Estimates for ideal, clean interfaces

We ran ML-r2SCAN+rVV10 on Ta (110) in contact with WB (112) (remark: this method has passed no lab check, and failed one on pairs that react) and found that its ideal work of separation is 5.23 J/m^2.

We ran ML-r2SCAN+rVV10 on a NbSe2 (0001) [P63/mmc]/Mo3Ge (111) [Pm-3n] stack and found that its ideal work of separation is 2.46 J/m^2.

We ran ML-r2SCAN+rVV10 on Cr(110) on NiSi2(110) (fluorite structure) (remark: this method has passed no lab check, and failed one on pairs that react) and found that its ideal work of separation is 3.84 J/m^2.

We ran ML-r2SCAN+rVV10 on a HgIn (10-14) [R-3m]/Er (10-10) [P63/mmc] stack and found that its ideal work of separation is 2.52 J/m^2.